Estimates, from a fitted model

ML-estimated Young's modulus [GPa]:
MoAgNi: 183
titanium niobium carbide Ti0.4Nb0.6C: 510
Al0.2Sn0.6Co6.32W0.88 intermetallic: 223
Al0.16Co6.32Ga0.64W0.88 intermetallic: 250
cesium rubidium oxide Cs0.4Rb0.6O1.87: 17.9
Mn0.64Ta2.36: 224
Y5Si1.07Pd1.93: 70
Ge1 Pd1 Se3: 34.2
As1 O9 Ti2 V8: 216
strontium hafnium sulfide Sr2HfS4: 82
Ce1 Ga2 Ir1 Ni3 Zr1: 132
magnesium palladium sulfide Mg0.01Pd0.99S2: 64
Rh0.7Cu0.3 intermetallic: 262
Ti0.135Li0.405Ta0.22V0.24C: 334
calcium europium indium germanide Ca2.2Eu1.8In3Ge4 (C2/m): 66
Cr0.01Ti0.99C0.14N0.77 (Fm-3m): 454